ML-r²SCAN+rVV10 with HSE06 band edges predicts that Fm-3m silver bromide (111) on a Cmcm tantalum(V) nitride (001) substrate has a valence-band edge of AgBr above that of Ta3N5 of -0.07 eV. ML-r²SCAN+rVV10 gives the (02-21) Tl2MoI6 surface (space group R-3, no. 148) a WF of 5.69 eV. an ML model of a dielectric-dependent hybrid + SOC predicts that the β-Al1.5In0.25Ga0.25O3–β-AlGaO3 heterointerface (substrate: β-Al1.25In0.5Ga0.25O3(−201)) (remark: this method failed a lab check) has a conduction-band edge of β-AlGaO3 above that of β-Al1.5In0.25Ga0.25O3 of -0.21 eV. ML-r²SCAN+rVV10 predicts that TiNbCuTe4 (space group R-3) has a bulk modulus B0 of 56 GPa. ML-r²SCAN+rVV10 gives a neutral S vacancy in Bi2SeS2 (space group Pnma) (S-rich) an energy of formation of 1.79 eV. ML-r²SCAN+rVV10 predicts that BeZn4HgTe5S (space group P-1, no. 2) has a shear modulus of elasticity of 24.5 GPa. ML-HSE06 + SOC predicts that the Si0.75Ge0.25–tin heterointerface (substrate: Ge(110)) (remark: this method failed a lab check) has a conduction-band edge of Sn above that of Si0.75Ge0.25 of 0.10 eV. ML-DFT (r2SCAN) gives Ba dissolved in Co (hcp) at 550 K a ΔG_seg at grain boundaries of -2.07 eV. ML-DFT (r2SCAN) predicts that rhenium/silicon (111), with Ga segregation has an interface energy E_int of 0.83 J/m2. ML-DFT (r2SCAN) gives Li3LaN2 (space group P21/c) a high-frequency dielectric constant of 6.22. ML-hybrid DFT (HSE06) gives Cs3K9B4Se3S9 (space group P2_1/c, no. 14) a high-frequency dielectric constant of 3.21. ML-r²SCAN+rVV10 gives a Pm-3m TaIr3 (100)/R-3m calcium cyanamide (01-12) stack (remark: this method failed a lab check) a work of separation (WoS) of 1.41 J/m2. ML-r²SCAN+U gives a neutral boron vacancy in CoBO3 (space group C2/c, no. 15) (B-rich regime) an energy of formation of 9.37 eV. ML-r²SCAN+rVV10 predicts that amorphous Si–Y–La–O (19.5 at.% Si, 10.5 at.% Y, 6.1 at.% La and 63.9 at.% O) (remark: a learned potential made the glass) has a formation energy of -3.40 eV atom⁻¹. ML-r²SCAN+rVV10 gives C8H12Cl2O4 (space group P2_1/c, no. 14) a hole eff. mass of 9.1 m_e. ML-DFT (r2SCAN) gives amorphous La–Bi–O (37.2 at.% La, 2.8 at.% Bi and 60 at.% O) (remark: a learned potential made the glass) a static dielectric constant ε0 of 26.7. ML-r²SCAN+rVV10 predicts that ML WSSe (Se side down)/vanadium ditelluride has an unrelaxed W_sep of 0.29 J/m2. ML-DFT (r2SCAN) gives Sb2O3I4 (space group C2/c, no. 15) a r2SCAN high-frequency relative permittivity of 6.07. ML-r²SCAN+rVV10 gives F-43m GaP(100) on R-3m Sr2NI(0001) (remark: this method failed a lab check) a work of separation (WoS) of 0.39 J/m2. ML-r²SCAN+rVV10 predicts that a stack of two HfGePt monolayers (remark: this method failed a lab check) has a reversible work of separation per unit interface area of 0.393 J/m2. ML-r²SCAN+rVV10 predicts that Rb3KTl2Br6 (space group C2/m, no. 12) has a predicted E_gap of 4.02 eV. ML-hybrid DFT (HSE06) gives ZnWSiN4 (space group Cmcm, no. 63) a predicted E_gap of 1.15 eV. ML-r²SCAN+rVV10 gives ML platinum diselenide/tantalum carbide (100) an unrelaxed W_sep of 1.10 J/m2. ML-r²SCAN+rVV10 with HSE06 band edges gives a film of Fm-3m cobalt disilicide (111) on R3m IGZO (11-20) (remark: this method failed a lab check) a barrier height ΦBn of -0.13 eV.